crystal; symmetry; theory; hole effective mass m_p* [m0]
C3H5ClCu2N4S; No. 15; ML-r2SCAN+rVV10; 9.9
C30H26As12Sn2; No. 2; ML-r2SCAN+rVV10; 2.97
Ba8AsP3Cl4; R-3m; ML-r2SCAN+rVV10; 5.0
Cs6Mg4I3BrCl10; No. 1; ML-r2SCAN+rVV10; 4.3
CdSbS2Br; No. 81; ML-DFT-r2SCAN; 1.82
LaZnAsO4·Br2O; No. 33; ML-DFT-r2SCAN; 4.3
LaAl3C3; No. 194; ML-DFT-r2SCAN; 0.46
Al2TeO6; No. 12; ML-DFT-r2SCAN; 1.84